Provenance: each value below was estimated by a machine-learned model emulating the named method, and none was calculated or measured. Some random noise has been added.

Modelling the Cr_i-W_Ge associate in diamond-cubic Ge with ML-estimated HSE06, one finds that the E_b for neutral pair from neutral constituents (positive = bound) is 2.3 eV.
Density functional theory with ML-estimated HSE06 puts the Eb (positive = bound) for neutral pair from neutral constituents for an Al interstitial neighboring Pt substituting for Si (Al_i–Pt_Si) in zincblende Si0.5Ge0.5 (F-43m, ordered alloy phase) at 2.7 eV.
The ML-estimated HSE06 sequential binding energy (energy with which the preformed neutral cluster holds one further neutral interstitial) for the Cu interstitial bound to a vacancy whose nearest neighbours include two Ga in diamond cubic Si (Fd-3m) is 2.5 eV.
Question: For a vacancy decorated with one Te and one C on adjacent substitutional sites in Ge (germanium) (remark: all defects neutral), what is the total cluster binding energy in ML-estimated HSE06? Answer: about 2.7 eV.
